# A fitted model's guesses for known or invented materials (not calculations)

With ML-DFT-r2SCAN, we obtain for YMnFeSi<sub>2</sub> in I-4m2 a plasma frequency of 2.89 eV.

With ML-r2SCAN+rVV10 with HSE06 band edges, we obtain for Li on Cd's site in CsCdBr3 in P63/mmc (remark: further charges may be stable) a transition level above valence band (0/-1) of 1.06 eV.

With ML-DFT-HSE06, we obtain for SrCa<sub>2</sub>Al<sub>2</sub>CrO<sub>9</sub> in I4/mmm an energy of formation of -2.73 eV per atom.

With ML-DFT-r2SCAN, we obtain for a neutral Sr vacancy in SrMn2In4 in Fddd (Sr-rich) a defect formation energy of 2.45 eV.

With ML-DFT-HSE06, we obtain for AuSi<sub>7</sub>O<sub>16</sub> in Amm2 an estimated band gap of 2.22 eV.

Calculations on GeAsTeS glass (atomic ratio Ge:As:Te:S = 11:9:55:25) with ML-r2SCAN+rVV10 (remark: a learned potential made the glass) yield a formation energy of 0.00 eV/atom.

Calculations on the H interstitial in Mg<sub>4</sub>As<sub>2</sub>O<sub>9</sub> in P-3c1 with an ML model of the study of a defect (r2SCAN, against HSE06's band edges, with one trapped carrier's self-interaction removed) (remark: further charges may be stable) yield a defect's formation energy in mid-gap, under the growth that favours it of 0.65 eV.

Calculations on Sc<sub>2</sub>AgB<sub>2</sub> in P-6m2 with ML-DFT-r2SCAN yield a resistivity at 300 K of 33.7 μΩ cm.